Neural-network predictions for known or invented materials (not first-principles results)

SrAl2Br8 (space group P4/n) by ML-r²SCAN+rVV10 (remark: without LO-TO splitting) → highest-frequency Γ mode without LO–TO splitting 433 1/cm
Zr7Sc8InNi8 (space group R-3c) by ML-DFT (r2SCAN) → predicted band gap Eg 0.00 eV
MnO2(O2) (space group C2/m) by ML-hybrid DFT (HSE06) → predicted band gap Eg 1.91 eV
LaAuS (space group P4/nmm) by ML-hybrid DFT (HSE06) → predicted band gap Eg 0.00 eV
BeHfS2 (space group P63/mmc), (11-22) surface by ML-DFT (r2SCAN) → E_vac − EF 3.82 eV
Pd(001)–LaInO3(100) (orthorhombic perovskite type) interface by ML-r²SCAN+rVV10 with HSE06 band edges → n-type Schottky barrier height 2.00 eV
Fe2PdGe2B2 (space group P-1) by ML-DFT (r2SCAN) → E_f -0.04 eV atom⁻¹
Sr2Ge2Se3O3 (space group P212121), interstitial O by ML-r²SCAN with HSE06 band edges (remark: further charges may be stable) → acceptor level (0/−) above Ev 1.75 eV